Estimates from a network trained on simulations for known or invented materials

When non-crystalline Si–Mg–O (32.4 at.% Si, 1.4 at.% Mg and 66.2 at.% O) is calculated with ML-hybrid DFT (HSE06) (remark: a learned potential made the glass), the predicted bandgap with tail states is 6.1 eV.